A fitted model's guesses for materials that may not exist:

At the ML-r2SCAN level, Sr2ZrRh3 (C2/m) shows a R at λ = 633 nm of 51.4 %.